Machine-learning estimates, not calculations

We ran surrogate r2SCAN on S in interstitial configuration carrying total charge -2 in zinc-blende AlAs and found that its migration barrier is 1.34 eV.